{"compound": "YMnCo4", "space_group": "P63mc", "method": "ML-PBEsol + spin-orbit coupling", "ρ(300 K) [micro-ohm cm]": 42.5}